Calculated results with some random noise added

monoclinic HfO2, N occupying one O site directly beside N on the O sublattice
functional: approximate HSE06
binding energy (positive if they attract) (between neutral defects): 1.73 eV